Estimates, from a fitted model

ML-estimated Poissons ratio
La2Ga10Ag | 0.29
Ce0.61La0.39O1.885 | 0.31
Na4Cu | 0.33
TiCClN (Fm-3m) | 0.27
Mn1.071Ag0.02Cd0.009Te0.8S0.2 | 0.32
TaMn4Al4N | 0.22
O4B5 | 0.20
Er0.6Y0.4 | 0.25
BaH20C4O2 | 0.30
HoCoPt | 0.31
LaV3 | 0.35
Zr2W3H3N2 | 0.27
Mn2TiSe4 | 0.26
Tl3SbSe4 | 0.34
RbCaH6N3 | 0.26
Sr0.8Eu0.2O0.96 | 0.24
ScCrO4Cl | 0.28
YbMgSF3 | 0.27
PrFeGe3 | 0.27
TaCo | 0.33
Ga0.9Ge0.1 | 0.33
Ti3CoC | 0.26
SnMo2 | 0.31
Ba0.42Ni4Sb4.54Sn7.46 | 0.28
Ag2GaAlS4 | 0.36
Cd0.3Mg0.7 | 0.29
Na3KS2O8 (P21/m) | 0.27
Cu2Se3Al0.03Ge0.97 | 0.28
Mg2H14Ru14C5 (P-1) | 0.31
Sm2LiHO3 (Immm) | 0.25
Te2GaB2 | 0.21
SrIn2Ga2O7 (I4/mmm) | 0.32